Estimates, from a fitted model

For each compound: ML-estimated electrical resistivity [μΩ-cm]; ML-estimated volume per atom [Å³/atom]; ML-estimated Debye θ [kelvins]; ML-estimated heat conductivity [W/(cm K)]
gadolinium chromium silicide (GdCr6Si6) | 146 13.62 609 0.0479
Ni2Cd [I4/mcm] | 23.7 13.51 298 0.337
scandium silver silicide (ScAgSi) | 72 17.52 421 0.0374
intermetallic Y4Zn3Ni3Hg3 | 43.0 19.45 247 0.185
DyCu3F | 31.1 14.58 292 0.251
Ni5SiB2 [I4/mcm] | 42.5 9.58 475 0.214
vanadium palladium germanide (VPdGe) | 218 14.63 328 0.0414
titanium antimonide (Ti3Sb2) | 329 19.32 276 0.0327
samarium nickel oxide (Sm4Ni3O10) | 540 11.47 411 0.0266
CaPbSn | 39.4 28.8 173 0.198
TmSi2Ni2 | 27.9 14.63 399 0.325
zinc manganese nitride (Zn3MnN) | 96 13.09 366 0.086
intermetallic V4Mn3 [I4/mmm] | 53 12.71 479 0.250
PdCrFe2 | 43.6 13.03 399 0.223
intermetallic Mg2GaPd | 13.6 17.27 319 0.57
cesium aluminum tungsten carbide (Cs3Al2W2C25) | 46.3 15.19 357 0.194
intermetallic Hf0.79Ta0.21 | 55 21.4 157 0.163
intermetallic Tl2Pd3 | 50 17.78 198 0.155
MoPtGe | 324 15.09 291 0.0369
intermetallic Mn2MgNi2 | 31.0 14.05 360 0.279
intermetallic PrInPt3 | 51 19.27 222 0.156
intermetallic Cu2AlNi | 7.3 12.00 383 1.06
potassium palladium selenide (KPd2Se2) | 159 22.4 186 0.0453
NbIr2Te2N | 121 18.38 237 0.051
intermetallic TiZn1.62Ga1.38 | 20.0 15.34 418 0.405
Cr2CoC | 82 9.77 567 0.097
K0.855Na0.095Ni1.86Se2 | 270 20.6 204 0.0245
erbium cobalt silicide (ErCo9Si4) | 113 12.23 464 0.088
CaScCuAgGe2 | 42.6 18.86 326 0.129
intermetallic Yb2MgNi2 | 31.5 20.4 221 0.252
intermetallic Co0.04Ni0.96 | 5.8 10.93 471 1.33
tantalum hydride (TaH2) | 26.4 7.77 394 0.387